Ni(111)/single-layer PtTe2 junction
functional: ML-r2SCAN+rVV10
unrelaxed interfacial cleavage energy: 1.68 J m⁻²

fenaksite (KNaFeSi4O10)
functional: ML-r2SCAN+U
remark: without LO-TO splitting
ω_max(Γ): 1139 1/cm

TaMn3V12SiNi5 in #229
functional: ML-r2SCAN
elastic shear modulus: 91 GPa

Zr4PdN2 in #63, (131)-oriented surface
functional: ML-r2SCAN
surface energy per unit area: 1.96 J m⁻²

melt-quenched amorphous tin silicon zinc tungsten oxide (Sn0.32Si0.3Zn0.21W0.17O1.96)
functional: ML-r2SCAN
remark: a learned potential made the glass
static relative permittivity: 9.7

Sc3SiTe2 in #139, (310)-oriented surface
functional: ML-r2SCAN
surface energy per unit area: 0.53 J m⁻²

Gd16Y15SbO48 in #146
functional: ML-r2SCAN
K_0: 139 GPa

Al(111)/Cu2ZnSnS4(100) stack
functional: ML-r2SCAN+rVV10
remark: this method failed a lab check
W_sep: 1.26 J m⁻²